| Crystal | Symmetry | Case | Theory | Remark | Result |
|---|---|---|---|---|---|
| Bi2(SeO3)2(SeO4) | C2/c | C on O's site | ML-DD-RSH-CAM | further charges may be stable | E(+1/0) - E_VBM 3.5 eV |
| EuGaOF4 | Pbcm | - | ML-HSE06 | - | estimated band-gap energy 3.6 eV |
| ferrous fluoride | C2/m | - | ML-r2SCAN+U+rVV10 and HSE06 | - | total (electronic + ionic) dielectric constant 6.1 |
| LaN(100) on a CuInS2(101) substrate | - | - | ML-r2SCAN+rVV10 with HSE06 band edges | - | band offset VBM(LaN) − VBM(CuInS2) 0.5 eV |
| amorphous As8Ge5Te58Se29 | - | - | ML-r2SCAN+D3 | a learned potential made the glass | formation energy E_f 0.1 eV/atom |
| bilayer MoNCl3 | - | - | ML-r2SCAN+rVV10 | this method failed a lab check | separation work 0.16 J/m2 |
| Sr3Nb3TcBO12 | P4mm | - | ML-r2SCAN | - | bulk modulus K 194 GPa |
| ordered Rb0.5Li0.5F | I4/mcm | - | ML-r2SCAN | - | ΔH_f -3.0 eV/atom |
| P63/mmc LiO(11-20) on R-3m YOF(0001) | - | - | ML-r2SCAN+rVV10 with HSE06 band edges | - | band offset VBM(LiO) − VBM(YOF) 0.7 eV |
| Li2Sn(OH)6 homobilayer | - | - | ML-r2SCAN+rVV10 | this method failed a lab check | separation work 0.46 J/m2 |
| Tl4MgBr6 | R-3c | - | ML-r2SCAN+U+rVV10 and HSE06 | - | total (electronic + ionic) dielectric constant 16 |
| amorphous Ge91Mo9 oxide | - | - | ML-r2SCAN with HSE06's shift | a learned potential made the glass; this method failed a lab check | estimated Tauc gap 4.8 eV |